Output of a DFT surrogate for possibly hypothetical materials.

* Tl4ScKH2Se3S2 (Cmc2_1): ML-r²SCAN+rVV10, quasi-harmonic to first order direction-averaged linear expansion coefficient α_L(300 K) computed with the r2SCAN functional 21 ×10⁻⁶ K⁻¹
* FeZrSi (P4/nmm): ML-r2SCAN average linear thermal expansivity at room temperature 8 ×10⁻⁶ K⁻¹
* Lu2HfO5 (Cmcm): ML-r²SCAN, quasi-harmonic to first order direction-averaged linear expansion coefficient α_L(300 K) computed with the r2SCAN functional 4 ×10⁻⁶ K⁻¹
* PdIn8Lu3C2 (Pm-3m): ML-r²SCAN, quasi-harmonic to first order direction-averaged linear expansion coefficient α_L(300 K) computed with the r2SCAN functional 13 ×10⁻⁶ K⁻¹